Calculated results with some random noise added

ceria (CeO2) (space group Fm-3m), v_{O}-Sc_{Ce} complex; approximate HSE; transition level above valence band (+2/+1) 0.59 eV
zinc blende gallium arsenide (space group F-43m), O_{As}-Cu_{Ga} complex; approximate HSE; transition level above valence band (0/-1) 0.03 eV
periclase (magnesium oxide), N_{O}-F_{O} complex; approximate HSE; binding energy (positive if they attract) (F_O(+1) + N_O(-1) → F_O–N_O(0)) 0.48 eV
β-silicon nitride (space group P6_3/m), v_{N}-C_{N} complex; approximate HSE; binding energy (positive if they attract) (C_N(-1) + v_N(+1) → C_N–v_N(0)) 1.37 eV
α-Al2O3 (space group R-3c), Ca on Al's site next to Y on Al's site; approximate HSE; binding energy (positive if they attract) (Ca_Al(+1) + Y_Al(+1) → Ca_Al–Y_Al(+2)) -0.11 eV
ferroelectric orthorhombic hafnium oxide, Zr_{Hf}-Mg_{Hf} complex; approximate HSE (remark: the host may rearrange around Mg_Hf(0)); binding energy (positive if they attract) (between neutral defects) 0.33 eV
4H-silicon carbide, N_{C}-B_{Si} complex; approximate HSE; binding energy (positive if they attract) (between neutral defects) 3.68 eV
zinc-blende InP (space group F-43m), Se on P's site next to Sn on In's site; approximate HSE; binding energy (positive if they attract) (Se_P(+1) + Sn_In(+1) + e⁻ → Se_P–Sn_In(+1)) -0.25 eV
rhombohedral lanthanum aluminate (space group R-3c), v_{O}-v_{La} complex; approximate HSE; transition level above valence band (-1/-2) 4.27 eV
monoclinic ZrO2 (space group P21/c), Ca on Zr's site next to Cl on O's site; approximate HSE; binding energy (positive if they attract) (Ca_Zr(-2) + Cl_O(+1) → Ca_Zr–Cl_O(-1)) 0.94 eV
cubic diamond (carbon), v_{C}-Mg_{C} complex; approximate HSE; transition level above valence band (-1/-2) 3.17 eV
rhombohedral yttrium oxyfluoride, migration of the Sn interstitial, q=+4; approximate r²SCAN (remark: The r2SCAN search in the smaller supercell gave a path whose top lies 0.7 eV above this path's highest saddle in that same cell; In r2SCAN a form with the displaced host atom further from the guest, or the host further rearranged, lies up to 0.1 eV below the lowest compact form; In r2SCAN the search met a form with two or more host atoms on other elements' sites, 3.7 eV under the path's top; The r2SCAN search in 96 sites also met a path whose top is at only about 2.3 eV; The lowest form's or the saddle's largest moves, in the smaller cell and then in HSE06, add up to over 0.8 Å, so HSE06's value is less sure); migration barrier (within the (0 0 1) plane) 2.92 eV
bixbyite yttrium oxide, v_{O}-v_{O} complex; approximate HSE; binding energy (positive if they attract) (v_O(-1) + v_O(0) → v_O–v_O(-1)) 0.45 eV
α-quartz germanium dioxide (space group P3_121), P_{Ge}-Hf_{Ge} complex; approximate HSE; binding energy (positive if they attract) (between neutral defects) 0.62 eV
CuAu-I ordered InGaAs2, Sn_{In}-Si_{In} complex, ordered alloy phase; approximate HSE; binding energy (positive if they attract) (between neutral defects) 0.17 eV
beta-gallium oxide (space group C2/m), Cl_{O}-Be_{Ga} complex; approximate HSE; transition level below conduction band (+1/0) 3.57 eV